Machine-learning estimates, not calculations

Q: What does ML-r²SCAN+rVV10 give for cubic KZnF₃ (100) covered by monoclinic Al₂O₃ (100)?
A: The work of separation is 1.52 J/m².

Q: What does ML-r²SCAN+rVV10 give for Fm-3m NdN(100) on Fm-3m NaI(100)?
A: The work of separation is 0.36 J/m².